Learned estimates of DFT results for known or invented materials.

1. glassy silicon boron yttrium oxynitride (B/(Si+B+Y) = 0.29, Y/(Si+B+Y) = 0.06, N/(N+O) = 0.25): ML-r2SCAN+rVV10 (remark: a learned potential made the glass) elastic modulus (E) 84 GPa
2. monolayer WS$_2$ contacted by Ca$_2$N: ML-r2SCAN+rVV10 with HSE06 band edges (remark: this method failed a lab check) E$_c$ − E$_F$ at the interface 0.4 eV
3. monolayer PtS2 on Mg(10-10): ML-r2SCAN+rVV10 rigid work of separation 1.7 J/m²
4. Ba$_3$Hf$_2$ [Cmce]: ML-r2SCAN meta-GGA plasma frequency ω$_p$ 1.7 eV
5. a-SiO$_2$ with a crystalline MoN metal gate: ML-r2SCAN meta-GGA (remark: a learned potential made the glass) unrelaxed work of adhesion 1.1 J/m²
6. monoclinic HfSe$_3$ (001)/tetragonal NdOBr (001) interface: ML-r2SCAN+rVV10 (remark: this method failed a lab check) interfacial work of separation 0.2 J/m²
7. bcc Na (110)/rhombohedral Al$_2$O$_3$ (01$\bar{1}$2) interface, lattice match 2: ML-r2SCAN+rVV10 (remark: this method failed a lab check) interfacial work of separation 0.6 J/m²
8. Na2Zn(SeO4)2·2H2O [P-1]: ML-r2SCAN meta-GGA m$_h$* 4 mₑ
9. Mo$_3$Sn$_2$ [P$\bar{4}$n2]: ML-r2SCAN meta-GGA incompressibility 160 GPa
10. BaCa$_2$P$_2$ [P$\bar{3}$m1], Te replacing P: ML-r2SCAN+rVV10 with HSE06 band edges (remark: further charges may be stable) charge-state transition level (+/0) referenced to the VBM 2.1 eV
11. F$_6$FeHg$_3$O$_2$(0001) [R$\bar{3}$m]: ML-r2SCAN meta-GGA surface energy 0.2 J/m²
12. BaCu3Ga2 [Cmcm]: ML-r2SCAN meta-GGA plasma frequency ω$_p$ 3.4 eV
13. a-Al$_2$O$_3$ with a RhSb metal gate: ML-r2SCAN meta-GGA (remark: a learned potential made the glass; this method failed a lab check) metal gate effective work function 4.8 eV
14. monolayer SnSe contacted by AuAl$_2$ (111): ML-r2SCAN+rVV10 with HSE06 band edges (remark: this method failed a lab check) E$_c$ − E$_F$ at the interface 0.7 eV
15. P-4m2 AlInP2(100) [zincblende (110)] on Pm-3m LaAlO3(110), fit 2: ML-r2SCAN+rVV10 (remark: this method failed a lab check) interfacial work of separation 1.7 J/m²
16. AsSr [P$\bar{6}$2m]: ML-r2SCAN+rVV10 shear modulus μ 27 GPa